Calculated results with some random noise added

formula, symmetry, system, method, remark, result
wurtzite AlN, -, mobile interstitial Cl [+1], approximate r2SCAN, -, migration enthalpy (in all three dimensions) 1.53 eV
θ-Al2O3, -, V_Al defect in the first coordination shell of the Mg-on-Al substitution, approximate HSE06, Mg_Al–v_Al(+2) can rearrange into a lower defect; the host may rearrange around Mg_Al–v_Al(+2); Mg_Al–v_Al can rearrange into a lower defect; the host may rearrange around v_Al(+1), binding energy (positive if they attract) (Mg_Al(+1) + v_Al(+1) → Mg_Al–v_Al(+2)) 0.31 eV
orthorhombic YF3, -, diffusing Be interstitials in the +2 charge state, approximate r2SCAN, -, migration energy (along [0 1 0]) 0.81 eV
germanium, -, interstitial H beside a Si_Ge substitution, approximate HSE06, -, "+1/-1 level, VBM-referenced 0.95 eV"
monoclinic ZrO2, -, nearest-neighbour pair of the Y_Zr substitutional defect and substitutional Ta on the Zr site, approximate HSE06, -, fixed-charge binding energy (q = -1) 0.51 eV
Ga2O3, C2/m, "Ar in interstitial configuration in charge state 0, β-phase", approximate r2SCAN, -, activation energy for migration (along [0 1 0]) 0.49 eV
HfO2, Pca21, In on Hf's site, approximate HSE06, some electrons of In_Hf(-3) may be the host's own; the host may rearrange around In_Hf(-3), -1/-3 transition level relative to the CBM (downward) 0.76 eV
4H-SiC, -, Sc on the Si sublattice and Ti on the Si sublattice side by side, approximate HSE06, -, binding energy (positive if they attract) (Fermi level at the conduction band's bottom) -0.16 eV
silicon, -, V_Si-V_Si complex, approximate HSE06, -, fixed-charge binding energy for v_Si(0) + v_Si(+1) → v_Si–v_Si(+1) 2.54 eV
wurtzite BeO, -, vacant oxygen site beside an oxygen vacancy, approximate HSE06, v_O–v_O(+4) may not be converged, "energy lowering upon pairing, v_O(+2) + v_O(+2) → v_O–v_O(+4) -1.85 eV"
HfZrO4, Pc, "Sr_Hf-Sr_Hf pair, an ordered alloy", approximate HSE06, the host may rearrange around Sr_Hf–Sr_Hf(0), binding energy (attraction positive) for Sr_Hf(0) + Sr_Hf(0) → Sr_Hf–Sr_Hf(0) 0.74 eV
HfSiO4, I41/amd, "P atom at an interstitial site with charge +5, zircon-type", approximate r2SCAN, "r2SCAN's barrier changed by -0.31 eV from the smaller supercell to the larger, so it may not be converged in the cell's size; In r2SCAN a form with the displaced host atom further from the guest, or the host further rearranged, lies up to 0.6 eV below the lowest compact form", migration barrier (along [0 0 1]) 1.23 eV
CuAu-type InGaAs2, -, "Zn at a Ga site beside Be on the Ga site, an ordered alloy", approximate HSE06, at or just beyond a band edge in HSE06, thermodynamic charge transition level (0/-2) from the valence band -0.28 eV
beta-Si3N4, -, Ge at a Si site beside C at a N site, approximate HSE06, -, pair binding energy (C_N(-1) + Ge_Si(0) → C_N–Ge_Si(-1)) 0.54 eV
CaF2, Fm-3m, O_F-F_i pair, approximate HSE06, O_F–F_i(-2) is lower with its parts further apart, position of the -1/-2 level above the VBM 5.29 eV
zinc-blende AlAs, F-43m, one Si atom in place of a host Al atom next to the As vacancy, approximate HSE06, Si_Al–v_As can rearrange into a lower defect, 0/-1 thermodynamic level (from VBM) 2.49 eV